{"formula": "NbIr₃ contact on O-terminated diamond (001)", "xc": "ML-r²SCAN", "interface energy [J/m²]": -0.8}
{"formula": "F1 Fe9 Nb1 Sb3", "sg": "Pmn2₁", "xc": "ML-r²SCAN", "shear modulus [GPa]": 38}
{"formula": "amorphous Si60Mg26Ti7La7 oxynitride with 12% N", "xc": "ML-r²SCAN", "remark": "a learned potential made the glass", "formation energy [eV/atom]": -2.8}
{"formula": "Tc4 V1 Zn3", "sg": "C2/m", "case": "(311̄) slab", "xc": "ML-r²SCAN", "work function [eV]": 4.7}